These calculated values have been blurred a little, so none is exact

| compound | case | functional | trap level E$_t$ − E$_v$ (2+/0) [eV] |
|---|---|---|---|
| m-HfO$_2$ | Y–C defect pair (YHf–CO) | approximate HSE06 | 3.44 |